Machine-learning estimates, not calculations

crystal & method & ideal work of separation [J/m²] \\
\hline
tetragonal GeO₂(100)/CsAu(110) interface & ML-r2SCAN+rVV10 & 0.59 \\
Nb₃Au(100)/Hf₅Te₄(100) interface & ML-r2SCAN+rVV10 & 1.73 \\